Estimates, from a fitted model

Columns: ML-estimated electrical resistivity [μΩ cm]; ML-estimated polycrystalline Young's modulus [gigapascals]
SrZnSi2: 76 104
SmSn₂Pd₂: 41 80
SrCo₂B₂: 49 156
LaRu2Ga2: 67 107
Ti₂Te₂Bi: 210 67
Y3Ge: 190 92
PrZn₁₃ (Fm3̄c, cubic): 23 141
ZrNiGe: 240 224
NdB₂Pt₂C: 100 227
Ti₂Ga₅: 34 183
Ba₃Ir₄O₁₃: 400 124
Yb₇Mo₃: 77 50
TmAlAu: 52 122
Pt₂P₂Pd: 42 132
Lu0.3Yb0.7H2: 36 98
La₀.₂₅Eu₀.₇₅P: 290 89